At the ML-r2SCAN+rVV10 level, a Bi4Se3(0001)/Ta(100) stack (remark: this method failed a lab check) shows an ideal work of separation (W_sep) of 3.01 J m⁻².

According to ML-r2SCAN+rVV10, a Cu2HgGeS4(110)/rhombohedral GeTe(11-20) stack (remark: this method failed a lab check) has an ideal work of separation (W_sep) of 0.57 J m⁻².

At the ML-r2SCAN+rVV10 level, a CuAu(101)/TaAs(001) stack (remark: this method failed a lab check) shows an ideal work of separation (W_sep) of 3.89 J m⁻².

At the ML-r2SCAN+rVV10 level, an AgBr(100)/NbTe2(20-1) stack (remark: this method failed a lab check) shows an ideal work of separation (W_sep) of 0.42 J m⁻².